formula, theory, remark, avg. bond length [Å]
amorphous Nb76B24 oxide, ML-r²SCAN+rVV10, a learned potential made the glass, 1.869
amorphous GeSbTeS (atomic ratio Ge:Sb:Te:S = 17:32:14:37), ML-r²SCAN+rVV10, a learned potential made the glass, 2.567
amorphous Y22Ag4Te59S15, ML-r²SCAN+rVV10, a learned potential made the glass, 2.738
amorphous CoFeSi (atomic ratio Co:Fe:Si = 49:36:15), ML-r²SCAN, a learned potential made the glass, 2.537
"amorphous Zn–Ga–Hf–O (22.2 at.% Zn, 16.5 at.% Ga, 4.8 at.% Hf and 56.5 at.% O)", ML-r²SCAN+rVV10, a learned potential made the glass, 1.963
amorphous Al44Te35Si15B6 oxynitride with 19% N, ML-r²SCAN+rVV10, a learned potential made the glass, 1.852
amorphous TiAsSe (atomic ratio Ti:As:Se = 43:10:47), ML-r²SCAN+rVV10, a learned potential made the glass, 2.518
amorphous LuGeSe (atomic ratio Lu:Ge:Se = 17:17:66), ML-r²SCAN+rVV10, a learned potential made the glass, 2.485